Approximate values from a learned model:

[ML-r2SCAN+rVV10] SrP4O4(SO4)2(OH)2·2H2O (C2/c): average electron effective mass = 0.67 m_0
[ML-r2SCAN+rVV10] glassy Ta2O5-doped WO3 (22 mol% Ta2O5) (remark: a learned potential made the glass): mass per unit volume = 5.93 g/cc
[ML-r2SCAN with HSE06 band edges] YB12/ZnO (0001) stack (remark: this method failed a lab check): n-type Schottky barrier height = -0.73 eV
[ML-r2SCAN+rVV10 with HSE06 band edges] Pnma Cr3C2(100) on Fm-3m Ba2MgWO6(100) (remark: this method failed a lab check): n-type Schottky barrier height = 0.74 eV
[ML-r²SCAN] RhIn/H-terminated diamond (001) stack: interface energy E_int = 1.19 J m⁻²
[ML-r²SCAN] erbium orthovanadate (Cmc21, no. 36) (remark: 4f levels left out): estimated band-gap energy = 2.35 eV
[an ML model of a learned potential] glassy Si0.55Sr0.27Ta0.13Ti0.05O1.24N0.37: density (d) = 3.94 g/cc
[ML-r2SCAN+U] TlV2O6 (P42/m, no. 84): G-modulus = 22.6 GPa
[ML-r2SCAN+rVV10] R-3m CdCl2 (0001)/Fm-3m SrF2 (111) (remark: this method failed a lab check): work of separation (WoS) = 0.22 J m⁻²
[ML-r2SCAN+rVV10 with HSE06 band edges] film of Pm-3m LaPb3 (110) on P-3m1 La2O3 (0001) (remark: this method failed a lab check): n-type Schottky barrier height = 1.44 eV
[ML-G0W0 with spin-orbit coupling] NaSrI3 (R3c, no. 161): estimated band-gap energy = 6.17 eV
[ML-r2SCAN+rVV10] NaTh2B3N6 (P-1, no. 2): average electron effective mass = 1.44 m_0
[ML-r²SCAN] (0001)-oriented Ce2Sc3Si surface (R-3m, no. 166): electron work function = 2.99 eV
[ML-r²SCAN] Y3Ni4B4C3 (I4/mmm, no. 139), single B ↔ Ni site swap, charge: 0: defect formation energy E_form of a closely spaced antisite pair = 2.59 eV
[ML-GGA-PBEsol] (113)-oriented RhTi2Zn5 surface (P4/mmm, no. 123): electron work function = 4.34 eV
[ML-r2SCAN on a learned potential's paths] Pa2Zn2GaNO7 (P21, no. 4), interstitial Zn (Zn_i) diffusion, ion charge: 2, path: the easiest: migration energy barrier = 0.38 eV